Output of a DFT surrogate for known or invented materials (not first-principles results).

[ML-r2SCAN+rVV10] Ba8P5F (I-4, no. 82): in-plane electron effective mass m*ab = 0.64 mₑ
[ML-r2SCAN, of the electrons alone, at long wavelengths] Mg3SrSe6O16 (C2, no. 5): optical index n = 1.78